Estimated by a model fitted to DFT

We ran ML-predicted r2SCAN+rVV10 on the P4/mmm FeNi(001)/P-31m PbSb2O6(10-12) interface (remark: this method failed a lab check: work of separation) and found that its separation work is 2.97 J/m^2.

We ran ML-predicted r2SCAN+rVV10 on the I41/amd YSi2(101)/Fm-3m Pt(111) interface and found that its separation work is 4.33 J/m^2.

When the Pm-3m VRh3(100)/Pm-3m SrHg(100) interface is calculated with ML-predicted r2SCAN+rVV10, the separation work is 3.06 J/m^2.

We ran ML-predicted r2SCAN+rVV10 on the P63/mmc AuSn(0001)/Pm-3n Nb3Te(111) interface and found that its separation work is 3.4 J/m^2.